Machine-learning estimates, not calculations

ML-predicted HSE06 run on 2H-MoS2, substitutional Re on the Mo sublattice next to Te in place of one S atom finished: Fermi-level-dependent binding energy at the valence band's top = -0.01 eV
estimated HSE06 run on θ-Al2O3 (C2/m), Sc_Al substitutional defect next to a single Si atom replacing Al finished: binding energy (positive if they attract) (Sc_Al(0) + Si_Al(+1) → Sc_Al–Si_Al(+1)) = 0.08 eV